Estimated by a model fitted to DFT

BeTe(110) with a Cs2HgO2(001) overlayer
functional: ML-r2SCAN+rVV10
ideal work of separation (W_sep): 0.22 J/m^2